Surrogate-model predictions

| Formula | Space group | Case | Method | Remark | Result |
|---|---|---|---|---|---|
| m-HfO2 | - | Ti on Hf's site next to interstitial Hf | ML-estimated HSE06 | shallow levels aren't counted | ε(0/-1) above the valence band maximum 5.06 eV |
| θ-Al2O3 | C2/m | Mg in place of one Al atom beside Ca substituting for Al | ML-predicted HSE06 | - | energy lowering upon pairing, Ca_Al(0) + Mg_Al(0) → Ca_Al–Mg_Al(0) 0.71 eV |
| low quartz (SiO2) | - | complex of substitutional Sc on the Si sublattice and an extra, interstitial H atom | estimated HSE06 | shallow levels aren't counted | +1/0 level relative to the VBM 0.52 eV |
| wurtzite GaN | - | substitutional Y on the Ga sublattice beside a S_N substitution | ML-HSE06 | - | binding energy (Fermi level at the conduction band's bottom) -0.15 eV |
| monoclinic ZrO2 | P21/c | complex of barium at a zirconium site and niobium at a zirconium site | surrogate HSE06 | - | binding energy (positive if they attract) (Ba_Zr(0) + Nb_Zr(+1) → Ba_Zr–Nb_Zr(+1)) 0.32 eV |
| 4H-SiC | - | Mg at a Si site paired with substitutional Se on the Si sublattice | estimated HSE06 | shallow levels aren't counted | energy of the 0/-1 transition above the valence band top 2.75 eV |
| zinc-blende GaAs | F-43m | B on Ga's site next to Mo on Ga's site | surrogate HSE06 | - | binding energy (positive if they attract) (B_Ga(0) + Mo_Ga(+1) → B_Ga–Mo_Ga(+1)) 0.05 eV |
| diamond cubic Si | - | Bi_Si-Na_i pair | estimated HSE06 | shallow levels aren't counted | thermodynamic charge transition level (+1/0) from the valence band 0.95 eV |